compound, functional, remark, result
ZnAl2S4(111) (Fd-3m) deposited on Sr2TiO4(001) (I4/mmm), ML-r²SCAN+rVV10 with HSE06 band edges, -, Ev(ZnAl2S4) - Ev(Sr2TiO4) 0.8 eV
CeO2(111) (Fm-3m) deposited on SrTiO3(110) (Pm-3m), ML-r²SCAN+rVV10 with HSE06 band edges, -, Ev(CeO2) - Ev(SrTiO3) -0.1 eV
Ia-3 Gd2O3(110) on Fm-3m SrTe(100), ML-r²SCAN+rVV10 with HSE06 band edges, 4f levels left out, Ev(Gd2O3) - Ev(SrTe) -2.4 eV
CdSnAs2(110) (I-42d) deposited on Al2O3(0001) (R-3c), ML-r²SCAN+rVV10 with HSE06 band edges, -, Ev(CdSnAs2) - Ev(Al2O3) 2.8 eV
Rb2PtCl6(111) (Fm-3m) deposited on MgAl2Se4(0001) (R-3m), ML-r²SCAN+rVV10 with HSE06 band edges, -, Ev(Rb2PtCl6) - Ev(MgAl2Se4) -2.1 eV
Cmcm NaAlF4(010) on P63/mmc MoTe2(0001), ML-r²SCAN+rVV10 with HSE06 band edges, -, Ev(NaAlF4) - Ev(MoTe2) -4.7 eV
C2/c MgGeO3(110) on Pnna BiTaO4(010), ML-r²SCAN+rVV10 with HSE06 band edges, -, Ev(MgGeO3) - Ev(BiTaO4) -1.5 eV
MgSe(100) (Fm-3m) deposited on TlInS2(0001) (P63/mmc), ML-r²SCAN+rVV10 with HSE06 band edges, -, Ev(MgSe) - Ev(TlInS2) -1.2 eV
CsPbBr3(110) (Pm-3m) deposited on InGaP2(100) (P-4m2) [zincblende (110)], ML-r²SCAN+rVV10 with HSE06 band edges, -, Ev(CsPbBr3) - Ev(InGaP2) -0.1 eV
GeSe(100) (Pnma) deposited on InP(110) (F-43m), ML-r²SCAN+rVV10 with HSE06 band edges, -, Ev(GeSe) - Ev(InP) 0.4 eV
"C(111) (Fd-3m) deposited on BaZrO3(100) (Pm-3m), fit 2", ML-r²SCAN+rVV10 with HSE06 band edges, -, Ev(C) - Ev(BaZrO3) 1.3 eV
CaHI(001) (P4/nmm) deposited on Dy2O3(110) (Ia-3), ML-r²SCAN+rVV10 with HSE06 band edges, 4f levels left out, Ev(CaHI) - Ev(Dy2O3) -0.7 eV
AlGaN2(100) (Pmc21) [wurtzite (11-20)] deposited on Al2O3(01-12) (R-3c), ML-r²SCAN+rVV10 with HSE06 band edges, -, Ev(AlGaN2) - Ev(Al2O3) 1.7 eV
Li2Te(111) (Fm-3m) deposited on P(010) (Cmce), ML-r²SCAN+rVV10 with HSE06 band edges, -, Ev(Li2Te) - Ev(P) -0.2 eV
SrHfO3(010) (Pnma) deposited on As2Se3(010) (P21/c), ML-r²SCAN+rVV10 with HSE06 band edges, -, Ev(SrHfO3) - Ev(As2Se3) -1.2 eV
F-43m LuNiSb(110) on Fd-3m C(110), ML-r²SCAN+rVV10 with HSE06 band edges, -, Ev(LuNiSb) - Ev(C) 1.0 eV
Mg3BN3(10-10) (P63/mmc) deposited on K2S(110) (Fm-3m), ML-r²SCAN+rVV10 with HSE06 band edges, -, Ev(Mg3BN3) - Ev(K2S) 0.8 eV
BaSe(100) (Fm-3m) deposited on TiS2(0001) (P-3m1), ML-r²SCAN+rVV10 with HSE06 band edges, -, Ev(BaSe) - Ev(TiS2) 0.1 eV
KTbS2(10-14) (R-3m) deposited on ZrSiO4(100) (I41/amd), ML-r²SCAN+rVV10 with HSE06 band edges, 4f levels left out, Ev(KTbS2) - Ev(ZrSiO4) 2.8 eV
"Y3TaO7(010) (C2221) deposited on LaSF(101) (P4/nmm), fit 2", ML-r²SCAN+rVV10 with HSE06 band edges, -, Ev(Y3TaO7) - Ev(LaSF) -0.7 eV
WSe2(0001) (P63/mmc) deposited on BeTe(110) (F-43m), ML-r²SCAN+rVV10 with HSE06 band edges, -, Ev(WSe2) - Ev(BeTe) 0.4 eV
Cmce Ba5Sb4(001) on F-43m ZnS(110), ML-r²SCAN+rVV10 with HSE06 band edges, -, Ev(Ba5Sb4) - Ev(ZnS) 2.4 eV
KSmS2(0001) (R-3m) deposited on GaAs(100) (F-43m), ML-r²SCAN+rVV10 with HSE06 band edges, 4f levels left out, Ev(KSmS2) - Ev(GaAs) -1.2 eV
Fm-3m CdF2(111) on P4/nmm NdSF(001), ML-r²SCAN+rVV10 with HSE06 band edges, 4f levels left out, Ev(CdF2) - Ev(NdSF) -3.2 eV